Estimates, from a fitted model

For each compound: ML-estimated electrical resistivity [μΩ·cm]; ML-estimated thermal conductivity [W/(m K)]; ML-estimated atomic volume [Å^3]; ML-estimated bulk modulus [GPa]; ML-estimated Young's modulus [GPa]
HfBeSn = 41.8, 22.6, 17.2, 111, 186
CeMnTe4 = 252, 1.02, 29, 39.8, 48.7
aluminum silver carbide AlAg$_{2}$C = 33.0, 22.4, 14.2, 121, 120
BaGe$_{2}$Ru$_{2}$ = 76, 6.5, 21, 74, 103
zirconium nickel oxide Zr$_{4}$Ni$_{2}$O = 255, 3.01, 16.2, 154, 150
Cu$_{0.04}$Pd$_{0.75}$S$_{0.25}$Te$_{2}$ = 101, 7.1, 25, 60, 61
PVSn = 115, 8.3, 16.8, 107, 140
B2CNi2Zr = 54, 22.4, 10.1, 222, 257